LaMgZn2 (P63/mmc, No. 194) / ML-r2SCAN / colour CIELAB (L*): 83.8
BaTa2Si2 (P4/nmm, No. 129) / ML-r2SCAN / colour CIELAB (L*): 72.9
YPd4GaAl2 (R-3m, No. 166) / ML-r2SCAN / colour CIELAB (L*): 83.5
BaPdSn2 (P4/nmm, No. 129) / ML-r2SCAN / colour CIELAB (L*): 77.2
AlZn2In3Ga14 (Cmcm, No. 63) / ML-r2SCAN / colour CIELAB (L*): 93.2
ZrNi2 (Pnma, No. 62) / ML-r2SCAN / colour CIELAB (L*): 79.8
MgSn4As2 (Cmmm, No. 65) / ML-r²SCAN+rVV10 / colour CIELAB (L*): 77.9
Hf3SnSb6Pt4 (C2/m) / ML-r2SCAN / colour CIELAB (L*): 77.7